These calculated values have been blurred a little, so none is exact

monoclinic HfO2, Sr on Hf's site next to interstitial F / approximate HSE06 (remark: Sr_Hf–F_i(-1) can rearrange into a lower defect; the host may rearrange around Sr_Hf–F_i(-1); Sr_Hf–F_i can rearrange into a lower defect; the host may rearrange around Sr_Hf(0); F_i can rearrange into a lower defect) / binding energy of the -1 complex: 2.27 eV